Estimates for ideal, clean interfaces

Task: estimate the ML-r2SCAN+rVV10 result for Fm-3m Rh(100) on Fm-3m HoN(100) (remark: this method failed a lab check: work of separation).
Answer: ideal work of separation (W_sep) 2.8 J m⁻²

Task: estimate the ML-r2SCAN+rVV10 result for monoclinic Y2Si2O7(010) deposited on cubic RbCaF3(100).
Answer: ideal work of separation (W_sep) 1.4 J m⁻²

Task: estimate the ML-r2SCAN+rVV10 result for I4/mcm V5Si3(100) on Pnma Rb2ZnCl4(011) (remark: this method failed a lab check: work of separation).
Answer: ideal work of separation (W_sep) 0.9 J m⁻²

Q: What does ML-r2SCAN+rVV10 give for Pnma MoGe2(001) on P63/mmc Tc(0001)?
A: The ideal work of separation (W_sep) is 3.9 J m⁻².

Q: What does ML-r2SCAN+rVV10 give for orthorhombic V6Si5(110) deposited on rhombohedral PdCoO2(0001)?
A: The ideal work of separation (W_sep) is 5.2 J m⁻².

Task: estimate the ML-r2SCAN+rVV10 result for Pm-3m CsPbCl3(110) on P21/c Ca3WO6(010).
Answer: ideal work of separation (W_sep) 1.1 J m⁻²

Q: What does ML-r2SCAN+rVV10 give for orthorhombic HfSi2(021) deposited on rhombohedral PdCoO2(01-15)?
A: The ideal work of separation (W_sep) is 3.4 J m⁻².

Task: estimate the ML-r2SCAN+rVV10 result for cubic LaPd3(111) deposited on hexagonal Sc2O2S(0001) (remark: this method failed a lab check: work of separation).
Answer: ideal work of separation (W_sep) 1.1 J m⁻²

Task: estimate the ML-r2SCAN+rVV10 result for Cd(0001) deposited on molybdenum disilicide-type WSi2(001) (remark: this method has passed no lab check, and failed one on pairs that react).
Answer: separation work 1.6 J m⁻²

Q: What does ML-r2SCAN+rVV10 give for cubic Tl2PtCl6(100) deposited on tetragonal MgSb2O6(100)?
A: The ideal work of separation (W_sep) is 0.2 J m⁻².

Q: What does ML-r2SCAN+rVV10 give for Fm-3m Cs2SnCl6(111) on R-3m YOF(0001)?
A: The ideal work of separation (W_sep) is 0.3 J m⁻².

Task: estimate the ML-r2SCAN+rVV10 result for tetragonal NbIr(110) deposited on rhombohedral Pt2Te3(0001).
Answer: ideal work of separation (W_sep) 2.1 J m⁻²